compound & symmetry & case & functional & remark & defect formation energy at mid-gap [eV] \\
\hline
LuBiO$_{3}$ & C2/c & Zr substitutional on Lu, at the chemical potential limit most favorable to the defect & ML-r2SCAN with HSE06 band edges & further charges may be stable & -0.2 \\